Properties predicted by machine learning for known or invented materials (not first-principles results)

Q: What does ML-r²SCAN+rVV10 give for amorphous SnO2–SiO2–In2O3 (58.5 mol% SnO2, 35.1 mol% SiO2, 6.4 mol% In2O3) (remark: a learned potential made the glass)?
A: The mass density (ρ) is 5.14 g/cm^3.

Task: estimate the ML-r2SCAN result for As11La13N2S23 (space group No. 6).
Answer: shear modulus of elasticity 27.6 GPa

Q: What does ML-r2SCAN give for a neutral N vacancy in BeSiN2 (space group Pmc21) (N-rich)?
A: The defect formation enthalpy ΔHf is 6.25 eV.

Q: What does ML-r²SCAN, from the Fermi surface give for ZrAs2Se (space group No. 99)?
A: The average Drude plasma frequency is 4.68 eV.

Task: estimate the ML-r²SCAN with HSE06 band edges result for Mg on As's site in TiAs2O7 (space group C2/c) (in the growth that favours it most) (remark: further charges may be stable).
Answer: E_form (EF at midgap) 4.35 eV

Q: What does ML-r²SCAN+rVV10 with HSE06 band edges give for a PtTe contact to ZrNCl monolayer (remark: this method failed a lab check)?
A: The n-type barrier height is 0.29 eV.

Task: estimate the ML-r2SCAN result for CuGa5S8 (space group No. 111) (evaluated at temperature T = 300 K).
Answer: lattice thermal conductivity κl in the absence of isotopic disorder 10.2 W/m·K

Task: estimate the ML-r²SCAN+rVV10 with HSE06 band edges result for Ni(111)/lithium niobate-structured LiTaO3(11−20).
Answer: n-type barrier height 1.56 eV